Estimates, from a fitted model

Columns: ML-estimated band gap [eV]; ML-estimated Debye temperature Θ_D [K]
K2Hg3S4 2.53, 155
RbHgAs (space group #194) 0.20, 160
LiV3Se2O12 2.59, 378
Sr2SmInSe5 2.28, 218
KSm2CuTe4 1.07, 179
Mn0.75Ni0.25Te 0.81, 188
CsTi0.18W1.82O6 (space group #227) 3.21, 297
BaNa0.36Li1.64SnSe4 2.19, 205
Nd3Si2Se8Br 2.14, 220
LiHoS0.6Se1.4 2.89, 262
KMn3P3O12 1.96, 464
RbYF0.06I2.94 1.31, 118
Mg2.76Sr0.24As2 1.73, 352
CsErGeSe4 2.21, 162
Sb2Se2.89O0.11 1.14, 176
KTlCu2S4 1.41, 227
ClNdO2Pb 3.40, 231
Ba0.95Ca0.05MgF4 9.61, 360
Ca2InBiSe5 1.66, 212
CdAl4Se7 3.18, 246
Cu0.352Au0.528Ag0.1InTe2 (space group #122) 0.69, 171
ScNb4S8 0.38, 384
Na4Hf3Se14 1.78, 192
GeSe0.97Te0.03 1.08, 221
Ba1.4Ca0.6LaAg5S6 1.92, 225
Na4Sn3S14 2.31, 238
Na2Ge4S9 2.86, 237
Al4Te3S 1.88, 233
GeO1.88Te0.12 3.77, 365
Tl2.85Cu0.15AsS3 (space group #160) 1.62, 124
Y0.05Tm0.95In3S6 1.29, 268
Cu2ZnSn0.37Ge0.63S4 (space group #82) 1.86, 329